orthorhombic perovskite BaPbO3(121)/GaSe(0001) [P6_3/mmc] heterointerface | ML-r2SCAN+rVV10 with HSE06 band edges | valence offset (film less substrate): -0.99 eV
Na3CrF7 in Cm, monoclinic | ML-r2SCAN | hole mass: 21.0 m_e
RbRhGe in Cmce, orthorhombic | ML-r2SCAN | energy of formation: -0.34 eV per atom
Sm3V6In3Ga6Ru in I4/mmm, (103) surface | ML-r2SCAN+rVV10 | work function: 3.90 eV
TaCo3 in I4/mmm, tetragonal | ML-r2SCAN | plasma frequency: 4.06 eV
hexagonal Zr5Si3(10-10)/rhombohedral Bi(0001) stack | ML-r2SCAN+rVV10 (remark: this method failed a lab check) | work of separation: 2.00 J/m²
Ta2Sb2Se10S3 in P2/c | ML-r2SCAN+rVV10 | hole mass: 1.25 m_e
germanium-antimony-selenium-sulfur glass (3 at.% Ge, 6 at.% Sb, 77 at.% Se and 14 at.% S) | an ML model of a learned potential | density: 3.97 g/cm³